Surrogate-model predictions

Compound; Method; Remark; Result
P4/nmm Ta2Se (001)/Pm-3m thallium chloride (100); ML-predicted r2SCAN+rVV10; this method failed a lab check: work of separation; work of separation (WoS) 0.3 J m⁻²
molybdenum monocarbide (10−11) with a barium (110) overlayer; ML-predicted r2SCAN+rVV10; this method has passed no lab check, and failed one on pairs that react; interfacial cleavage energy 1.8 J m⁻²
C54-structured titanium disilicide (111) with a zinc (0001) overlayer; ML-predicted r2SCAN+rVV10; this method has passed no lab check, and failed one on pairs that react; interfacial cleavage energy 1.4 J m⁻²
Fm-3m gold (111)/P63/mmc manganese telluride (10-10); ML-predicted r2SCAN+rVV10; this method failed a lab check: work of separation; work of separation (WoS) 0.9 J m⁻²
P63/mmc niobium gallium carbide (0001)/P63/mcm Zr5Si3 (10-10); ML-predicted r2SCAN+rVV10; -; work of separation (WoS) 4.4 J m⁻²
P6/mmm ThNi2 (10-10)/P6/mmm NbAu2 (11-20); ML-predicted r2SCAN+rVV10; -; work of separation (WoS) 3.7 J m⁻²
C2/c Ba2ZnO3 (001)/R-3m sodium yttrium sulfide (10-14); ML-predicted r2SCAN+rVV10; -; work of separation (WoS) 0.8 J m⁻²
Pm-3n Mo3Ge (100)/I-42d copper aluminum disulfide (103); ML-predicted r2SCAN+rVV10; this method failed a lab check: work of separation; work of separation (WoS) 2.3 J m⁻²
lithium chloride (001) with an iridium (001) overlayer; ML-predicted r2SCAN+rVV10; this method failed a lab check: a work of adhesion's change between two substrates; interfacial cleavage energy 0.5 J m⁻²
Fd-3m HfW2 (111)/P4/mmm CoPt (101); ML-predicted r2SCAN+rVV10; -; work of separation (WoS) 5.2 J m⁻²
Fm-3m gold (110)/Pm-3m PrHg (100); ML-predicted r2SCAN+rVV10; -; work of separation (WoS) 3.2 J m⁻²
P42/mnm RuIn3 (001)/Pnna GeAsSe (001); ML-predicted r2SCAN+rVV10; -; work of separation (WoS) 0.6 J m⁻²